{"compound": "β-Al1.5In0.5O3/β-Al1.5Ga0.5O3 heterostructure on β-Al1.5Ga0.5O3(−201)", "method": "an ML model of a dielectric-dependent hybrid + spin-orbit coupling", "remark": "this method failed a lab check", "valence band offset of β-Al1.5In0.5O3 with respect to β-Al1.5Ga0.5O3 [eV]": 0.45}
{"compound": "Ca0.5Pb0.5SnO3/K0.5Ag0.5SbO3 on La0.5Y0.5ScO3(001)", "method": "an ML model of a dielectric-dependent hybrid + spin-orbit coupling", "remark": "this method failed a lab check", "valence band offset of Ca0.5Pb0.5SnO3 with respect to K0.5Ag0.5SbO3 [eV]": 0.18}
{"compound": "LaAl0.75Sc0.25O3/LaSc0.75Y0.25O3 heterostructure on KNbO3(001)", "method": "an ML model of a dielectric-dependent hybrid + spin-orbit coupling", "remark": "this method failed a lab check", "valence band offset of LaAl0.75Sc0.25O3 with respect to LaSc0.75Y0.25O3 [eV]": 0.00}
{"compound": "KTa0.5Sb0.5O3/NaSbO3 heterostructure on SrSn0.5Ti0.5O3(001)", "method": "an ML model of a dielectric-dependent hybrid + spin-orbit coupling", "remark": "this method failed a lab check", "valence band offset of KTa0.5Sb0.5O3 with respect to NaSbO3 [eV]": 0.09}
{"compound": "β-Al0.25In0.25Ga1.5O3/β-Al0.75Ga1.25O3 heterostructure on β-Al0.5Ga1.5O3(001)", "method": "an ML model of a dielectric-dependent hybrid + spin-orbit coupling", "remark": "this method failed a lab check", "valence band offset of β-Al0.25In0.25Ga1.5O3 with respect to β-Al0.75Ga1.25O3 [eV]": 0.10}
{"compound": "β-Al0.75In0.25GaO3/β-Al0.75Ga1.25O3 heterostructure on β-Al0.5In0.5GaO3(010)", "method": "an ML model of a dielectric-dependent hybrid + spin-orbit coupling", "remark": "this method failed a lab check", "valence band offset of β-Al0.75In0.25GaO3 with respect to β-Al0.75Ga1.25O3 [eV]": -0.02}
{"compound": "β-Al0.5In0.25Ga1.25O3/β-Al0.5In0.5GaO3 on β-Al2Se3(010)", "method": "an ML model of a dielectric-dependent hybrid + spin-orbit coupling", "remark": "this method failed a lab check", "valence band offset of β-Al0.5In0.25Ga1.25O3 with respect to β-Al0.5In0.5GaO3 [eV]": -0.14}
{"compound": "β-Al1.5In0.25Ga0.25O3/β-In0.5Ga1.5O3 heterostructure on β-Al0.25In0.25Ga1.5O3(001)", "method": "an ML model of a dielectric-dependent hybrid + spin-orbit coupling", "remark": "this method failed a lab check", "valence band offset of β-Al1.5In0.25Ga0.25O3 with respect to β-In0.5Ga1.5O3 [eV]": -0.38}
{"compound": "β-Al1.25Ga0.75O3/β-In0.25Ga1.75O3 heterostructure on β-Al1.25Ga0.75O3(001)", "method": "an ML model of a dielectric-dependent hybrid + spin-orbit coupling", "remark": "this method failed a lab check", "valence band offset of β-Al1.25Ga0.75O3 with respect to β-In0.25Ga1.75O3 [eV]": -0.28}
{"compound": "KTa0.75Nb0.25O3/La0.5Y0.5Ga0.25Sc0.75O3 on KTaO3(001)", "method": "an ML model of a dielectric-dependent hybrid + spin-orbit coupling", "remark": "this method failed a lab check", "valence band offset of KTa0.75Nb0.25O3 with respect to La0.5Y0.5Ga0.25Sc0.75O3 [eV]": 0.00}
{"compound": "β-Al1.25In0.25Ga0.5O3/β-Al0.75In0.25GaO3 heterostructure on β-Al1.25Ga0.75O3(001)", "method": "an ML model of a dielectric-dependent hybrid + spin-orbit coupling", "remark": "this method failed a lab check", "valence band offset of β-Al1.25In0.25Ga0.5O3 with respect to β-Al0.75In0.25GaO3 [eV]": -0.19}
{"compound": "BaTiO3/KNb0.5Sb0.5O3 on LaAlO3(001)", "method": "an ML model of a dielectric-dependent hybrid + spin-orbit coupling", "remark": "this method failed a lab check", "valence band offset of BaTiO3 with respect to KNb0.5Sb0.5O3 [eV]": 0.90}
{"compound": "LaAl0.5In0.5O3/LaAlO3 on LaAlO3(001)", "method": "an ML model of a dielectric-dependent hybrid + spin-orbit coupling", "remark": "this method failed a lab check", "valence band offset of LaAl0.5In0.5O3 with respect to LaAlO3 [eV]": 0.02}
{"compound": "KNbO3/BiAl0.5Y0.5O3 on K0.5Ag0.5TaO3(001)", "method": "an ML model of a dielectric-dependent hybrid + spin-orbit coupling", "remark": "this method failed a lab check", "valence band offset of KNbO3 with respect to BiAl0.5Y0.5O3 [eV]": -0.47}
{"compound": "Na0.5Ag0.5Ta0.5Nb0.5O3/Ca0.5Pb0.5SnO3 heterostructure on AgNbO3(001)", "method": "an ML model of a dielectric-dependent hybrid + spin-orbit coupling", "remark": "this method failed a lab check", "valence band offset of Na0.5Ag0.5Ta0.5Nb0.5O3 with respect to Ca0.5Pb0.5SnO3 [eV]": -0.34}
{"compound": "β-In0.5Ga1.5O3/β-Al1.5In0.5O3 heterostructure on β-Al1.25In0.25Ga0.5O3(−201)", "method": "an ML model of a dielectric-dependent hybrid + spin-orbit coupling", "remark": "this method failed a lab check", "valence band offset of β-In0.5Ga1.5O3 with respect to β-Al1.5In0.5O3 [eV]": 0.39}